Estimates, from a fitted model

# ML-estimated Young's modulus [GPa]; ML-estimated melting temperature [K]; ML-estimated heat of formation [eV/atom]; ML-estimated bulk modulus [gigapascals]
Ba6Cr2N6H (R-3), 59 1300 -0.89 44.5
Mn2Cu17, 137 1200 0.02 130
NiTi2O5, 218 1900 -2.77 179
V2TiLu, 84 1500 0.00 91
Ru0.9Ir0.1B2, 370 2000 -0.30 294
ZrC0.9642N0.0298, 407 3700 -1.08 225
EuHo6Mg4SiGe6, 126 1700 -0.79 73